Machine-learning estimates, not calculations

SiC in P63mc, Zr migration by the vacancy mechanism, 4H, on C's site, paired with a vacancy of C, charge +1 by ML-predicted r²SCAN -> migration barrier 4.82 eV
ZrO2 in P21/c, Al migration by the interstitial mechanism, monoclinic, charge +3 by ML-estimated HSE06 -> migration barrier 2.27 eV
Al2O3 in R-3c, Ge migration by the interstitial mechanism, corundum, charge +2 by ML-estimated HSE06 -> migration barrier 2.49 eV
zinc-blende ZnTe in F4̄3m, diffusion of the O(Te)-V(Te) complex, net charge 0 by ML-HSE06 -> migration barrier 2.01 eV
Ge in Fd-3m, Si migration by the interstitial mechanism, diamond-cubic, charge +2 by ML-HSE06 -> migration barrier 1.03 eV
anatase TiO₂ in I4₁/amd, F interstitial migration, singly positive by surrogate r²SCAN -> migration barrier 1.58 eV
fluorite-type CaF₂ in Fm3̄m, Mo interstitial migration, net charge +4 by ML-estimated HSE06 -> migration barrier 2.55 eV
wurtzite BeO in P6₃mc, diffusion of the F(O)-V(O) complex, triply positive by ML-estimated HSE06 -> migration barrier 1.84 eV